Calculated results with some random noise added

The As_C–O_C center in diamond (C) was studied in approximate HSE06, where its binding energy (positive if they attract) (Fermi level at the valence band's top) equals -0.44 eV.

The N_O–V_O center in theta-Al2O3 was studied in approximate HSE06 (remark: a lower state of N_O–v_O(+2) may be missing), where its binding energy (positive if they attract) (N_O(0) + v_O(+2) → N_O–v_O(+2)) equals 0.37 eV.

Within approximate HSE06, the N_O–F_i center in monoclinic HfO2 [P2_1/c] (remark: N_O–F_i can rearrange into a lower defect; F_i can rearrange into a lower defect) is found to have a binding energy (positive if they attract) (N_O(-1) + F_i(-1) → N_O–F_i(-2)) of -0.26 eV.

The Li_Mg–N_O center in magnesium oxide MgO was studied in approximate HSE06, where its binding energy (positive if they attract) (Fermi level at the conduction band's bottom) equals -0.87 eV.

Within approximate HSE06, the Ge_Ga–H_i center in β-Ga2O3 is found to have a binding energy (positive if they attract) (Ge_Ga(+1) + H_i(+1) → Ge_Ga–H_i(+2)) of -0.39 eV.

Within approximate HSE06, S on N's site next to a vacancy of Al in wurtzite AlN [P63mc] (remark: S_N–v_Al can rearrange into a lower defect; v_Al can rearrange into a lower defect) is found to have a binding energy (positive if they attract) (S_N(+1) + v_Al(0) → S_N–v_Al(+1)) of 1.93 eV.

The V_F–V_F center in alpha-CaF2 was studied in approximate HSE06, where its binding energy (positive if they attract) (v_F(-1) + v_F(0) → v_F–v_F(-1)) equals 0.2 eV.

Within approximate HSE06, the Si_Zr–V_Zr center in baddeleyite (ZrO2) (remark: the host may rearrange around Si_Zr–v_Zr(0); the host may rearrange around v_Zr(0); v_Zr can rearrange into a lower defect) is found to have a binding energy (positive if they attract) (Si_Zr(0) + v_Zr(0) → Si_Zr–v_Zr(0)) of 0.83 eV.